Q: What does an ML model of a dielectric-dependent hybrid+SOC give for the KSb$_{0.75}$Ta$_{0.25}$O$_{3}$/potassium tantalate interface, coherently strained to (001)-oriented LaScO$_{3}$ (remark: this method failed a lab check)?
A: The electron barrier from the first layer into the second is 1.22 eV.

Task: estimate the ML-hybrid DFT (HSE06) result for MnZr2O6 [C2].
Answer: estimated band gap 3.21 eV